# Values estimated by a neural network (not calculations)

ML-r²SCAN shifted to the HSE06 gap run on Mg2Sc3GaS8 (#143) finished: refractive index at 589 nm (across c) = 2.65
ML-r²SCAN+U+rVV10 run on BiNi3O6 (#166) finished: magnetisation = 0.117 T
ML-r²SCAN+rVV10 run on CrSe3 (#11) finished: magnetisation = 0.004 T
ML-r²SCAN run on Ni3Pd3Pt (R-3) finished: density = 12.3 g/cm³
ML-r²SCAN run on RhTi2Sr4 (#227) finished: net moment = 0.014 μB per atom
ML-r²SCAN run on La2Al2Re2BC9 (#6) finished: reflectance (633 nm) = 37.8 %
ML-r²SCAN+rVV10 and r²SCAN run on MgHg3Te4 (#215) finished: largest shear thickness coupling k2 = 0.4 %
ML-r²SCAN+U run on Tb3NiAlO7 (P63) (remark: 4f levels left out) finished: predicted least direct gap slope with log volume = 0.85 eV
ML-r²SCAN run on EuCu2SiS4 (I-42m), at 300 K finished: four phonon percent of heat carrying phonons scattering = 12.6
ML-r²SCAN run on Hf2NbIr (#123) finished: absorption of a small sphere in water (700 to 1350 nm) = 4.14 μm²/μm³
ML-r²SCAN run on Mn2VSbO6 (#146) finished: electron mass (in the ab plane) = 6.1 m_e
ML-r²SCAN with HSE06 band edges run on Ba2NF (#227), carbon dopant on a nitrogen site, optimal growth conditions for forming the defect (remark: further charges may be stable) finished: formation energy with Fermi level at valence band top (charge 0) = 3.08 eV